Crystal & Symmetry & Theory & Result \\
\hline
tetragonal Hg$_2$Cs$_3$Cl$_7$ & #139 & ML-r2SCAN and r2SCAN+rVV10 & high-frequency relative permittivity 3.4 \\
orthorhombic MnZrGeO$_4$ & #62 & ML-HSE06 hybrid DFT & high-frequency relative permittivity 4.5 \\
Mg3Zr2SnN6 & P-1 & ML-HSE06 hybrid DFT & high-frequency relative permittivity 6.6 \\
orthorhombic Au$_2$BaGeS$_4$ & #50 & ML-r2SCAN meta-GGA & high-frequency dielectric constant ε$_∞$ (r2SCAN) 6.0 \\
orthorhombic CoCs$_2$Te$_2$ & #72 & ML-r2SCAN+rVV10 and HSE06 & high-frequency relative permittivity 4.5 \\
triclinic Hf$_3$GeO$_8$ & #2 & ML-HSE06 hybrid DFT & high-frequency relative permittivity 4.2 \\
tetragonal CaCs$_2$H$_4$ & #139 & ML-r2SCAN meta-GGA & high-frequency relative permittivity 3.0 \\
quaternary Heusler AlCoFeTi & - & ML-r2SCAN meta-GGA & high-frequency dielectric constant ε$_∞$ (r2SCAN) 31 \\
monoclinic Bi$_3$Sc$_2$Sb$_3$Se$_6$S$_6$ & #12 & ML-HSE06 hybrid DFT & high-frequency relative permittivity 11 \\
In2Te2S & Cc & ML-r2SCAN meta-GGA & high-frequency relative permittivity 7.7 \\
orthorhombic Sn$_3$Zn$_4$Sr$_2$KAs$_7$ & #74 & ML-r2SCAN meta-GGA & high-frequency dielectric constant ε$_∞$ (r2SCAN) 13 \\
rhombohedral CeRbTe$_2$ & #166 & ML-r2SCAN meta-GGA & high-frequency dielectric constant ε$_∞$ (r2SCAN) 5.5 \\
tetragonal strontium titanium trioxide & #99 & ML-HSE06 hybrid DFT & high-frequency relative permittivity 4.9 \\
monoclinic MgGe$_4$O$_9$ & #5 & ML-HSE06 hybrid DFT & high-frequency relative permittivity 3.0 \\
triclinic C$_9$H$_{16}$B$_{10}$O & #2 & ML-r2SCAN meta-GGA & high-frequency dielectric constant ε$_∞$ (r2SCAN) 2.8 \\
BaCaS2 & Pnma & ML-r2SCAN meta-GGA & high-frequency dielectric constant ε$_∞$ (r2SCAN) 4.6 \\
C15H13N3OS2 & P-1 & ML-r2SCAN meta-GGA & high-frequency dielectric constant ε$_∞$ (r2SCAN) 3.2 \\
BaY4Zn5S8O4 & P1 & ML-r2SCAN meta-GGA & high-frequency relative permittivity 5.3 \\
monoclinic Si$_6$O$_7$Cl$_{10}$ & #11 & ML-r2SCAN meta-GGA & high-frequency relative permittivity 2.3 \\
monoclinic Co$_3$FeMgSb$_4$O$_{12}$ & #7 & ML-HSE06 hybrid DFT & high-frequency relative permittivity 4.4 \\
orthorhombic WThNa$_2$O$_6$ & #36 & ML-r2SCAN meta-GGA & high-frequency dielectric constant ε$_∞$ (r2SCAN) 3.6 \\
rhombohedral ordered Cd$_{0.8}$Zn$_{0.2}$Te$_{0.4}$Se$_{0.6}$ & #160 & ML-HSE06 hybrid DFT & high-frequency relative permittivity 6.6 \\
rhombohedral PtNaF$_6$ & #148 & ML-r2SCAN and HSE06 & high-frequency relative permittivity 2.5 \\
trigonal ordered Cs$_{1.5}$Na$_{0.5}$MoS$_4$ & #164 & ML-r2SCAN meta-GGA & high-frequency dielectric constant ε$_∞$ (r2SCAN) 4.1 \\
monoclinic UK$_2$B$_2$O$_7$ & #15 & ML-r2SCAN+U & high-frequency relative permittivity 2.9 \\
hexagonal WAmLuO$_6$ & #190 & ML-r2SCANh & high-frequency relative permittivity 4.8 \\
Ca2Zr7O16 & R-3 & ML-r2SCAN meta-GGA & high-frequency dielectric constant ε$_∞$ (r2SCAN) 4.5 \\
orthorhombic InMg$_4$Si$_3$S$_{10}$O & #24 & ML-HSE06 hybrid DFT & high-frequency relative permittivity 4.5 \\
triclinic barium platinate & #1 & ML-HSE06, on the structure from r2SCANh & optical dielectric constant ε$_∞$ calculated with HSE06 4.7 \\
tetragonal Hf$_2$MgRaO$_6$ & #121 & ML-HSE06 hybrid DFT & high-frequency relative permittivity 3.8 \\
tetragonal ScDyTeO$_2$ & #139 & ML-r2SCAN meta-GGA & high-frequency relative permittivity 7.2 \\
orthorhombic Be$_3$Cs$_2$Te$_4$ & #72 & ML-r2SCAN meta-GGA & high-frequency dielectric constant ε$_∞$ (r2SCAN) 5.2 \\